strontium sulfide in Fm-3m, H_{i} center | ML-r²SCAN+rVV10 with HSE06 band edges (remark: further charges may be stable) | transition level above valence band (+1/0) 2.22 eV
Sm4CrIn4Ga12Ni3 in P-6m2 | ML-DFT (r2SCAN) | shear modulus 47.5 GPa
P63/mmc TaS2(0001) on Pnma YCuS2(100) | ML-r²SCAN+rVV10 (remark: this method failed a lab check) | work of separation 0.44 J/m²
Sb(0001)/KBr(001) interface | ML-r²SCAN+rVV10 (remark: this method failed a lab check) | work of separation 0.20 J/m²